The following values are all machine-learning estimates of the named functional's results, rather than calculations or measurements. Some random noise has been added.

For the total neutral-cluster binding energy of a vacancy decorated with one Bi and three N on adjacent substitutional sites in diamond cubic Si (Fd-3m), ML-estimated HSE06 yields about 10.2 eV.
Based on ML-estimated HSE06, the binding energy of the complex (positive = bound) for neutral pair from neutral constituents for the Mo–W complex (MoGe–WGe) in α-germanium is estimated at 1.6 eV.
The predicted full dissociation energy (cost of separating the cluster into a vacancy and individual dopants, all neutral) for a vacancy whose nearest neighbours include one Al and two N in Si, using ML-estimated HSE06, is 6.09 eV.
ML-estimated HSE06 puts the association energy (positive if bound) for neutral pair from neutral constituents for the S_N–Si_B pair in hexagonal boron nitride at about 2.5 eV.
ML-estimated HSE06 | a nearest-neighbor C$_{i}$–Zn$_{i}$ pair in α-quartz GeO$_{2}$ | complex binding energy (neutral defects, positive means attraction) | 2.8 eV
Within ML-estimated HSE06, the binding energy for neutral defects (> 0 is attractive) for the silicon vacancy complexed with a carbon-on-silicon substitution in zinc blende Si₀.₅Ge₀.₅ (atomically ordered alloy) comes to about 0.0 eV.
